Q: What does ML-DFT-HSE06 give for AcScO2Se (P4mm, #99)?
A: The predicted least direct gap is 3.98 eV.

Q: What does ML-DFT-r2SCAN give for TaMo4Si (P42/mmc, #131)?
A: The log moment slope with log volume is 6.02.